Rough figures, taken from calculations and perturbed at random

formula, symmetry, case, theory, remark, result
tetragonal germanium dioxide, #136, "migration of the Ta_Ge–v_Ge pair, rutile, q=-3", approximate DFT-HSE06, -, migration barrier along [0 0 1] 3.97 eV
diamond cubic silicon, -, defect pair of a substitutional zinc dopant and an interstitial carbon atom (Zn_Si–C_i), approximate DFT-HSE06, Zn_Si–C_i(0) can rearrange into a lower defect; Zn_Si–C_i(0) has rearranged away from the named sites; the host may rearrange around Zn_Si–C_i(0); Zn_Si–C_i can rearrange into a lower defect, binding energy (> 0 is attractive) for Zn_Si (q = -1) + C_i (q = +1) → (Zn_Si-C_i) (q = 0) 2.22 eV
wurtzite aluminum nitride, -, defect pair of substitutional scandium on the aluminum site and substitutional silicon on the aluminum site (Sc_Al–Si_Al), approximate DFT-HSE06, -, E(0/+) - E_VBM 5.48 eV
HfZrO4, Pc, "C on O's site next to W on Hf's site, an ordered alloy", approximate DFT-HSE06, -, binding energy (> 0 is attractive) for C_O (q = -2) + W_Hf (q = +1) → (C_O-W_Hf) (q = -1) 1.75 eV
bixbyite indium oxide, #206, defect pair of substitutional nitrogen on the oxygen site and substitutional zinc on the indium site (N_O–Zn_In), approximate DFT-HSE06, -, E(-/+) - E_VBM 2.66 eV
α-gallium nitride, -, defect pair of substitutional carbon on the nitrogen site and substitutional phosphorus on the nitrogen site (C_N–P_N), approximate DFT-HSE06, the host may rearrange around C_N(+3), binding energy (> 0 is attractive) for C_N (q = +3) + P_N (q = 0) → (C_N-P_N) (q = +3) 1.82 eV
monoclinic hafnium oxide, -, defect pair of substitutional strontium on the hafnium site and substitutional zirconium on the hafnium site (Sr_Hf–Zr_Hf), approximate DFT-HSE06, the host may rearrange around Sr_Hf–Zr_Hf(+1), E(0/+) - E_VBM 1.04 eV
YF3, Pnma, "N migration by the interstitial mechanism, orthorhombic, charge -3", approximate DFT-r2SCAN, "r2SCAN's barrier changed by +0.31 eV from the smaller supercell to the larger, so it may not be converged in the cell's size", migration barrier along [0 0 1] 1.71 eV
beta-silicon nitride, -, defect pair of substitutional hafnium on the silicon site and substitutional magnesium on the silicon site (Hf_Si–Mg_Si), approximate DFT-HSE06, -, E(-/0) - E_VBM 1.44 eV
α-alumina, -, defect pair of substitutional carbon on the oxygen site and substitutional fluorine on the oxygen site (C_O–F_O), approximate DFT-HSE06, -, binding energy (> 0 is attractive) for neutral defects 5.02 eV
α-quartz silica, -, defect pair of substitutional fluorine on the oxygen site and substitutional sulfur on the oxygen site (F_O–S_O), approximate DFT-HSE06, -, binding energy (> 0 is attractive) for F_O (q = -1) + S_O (q = 0) → (F_O-S_O) (q = -1) 0.53 eV
zinc-blende SiGe, F-43m, "Sn on Ge's site next to interstitial H, an ordered alloy", approximate DFT-HSE06, Sn_Ge(0) can rearrange into a lower defect, binding energy (> 0 is attractive) for neutral defects 0.07 eV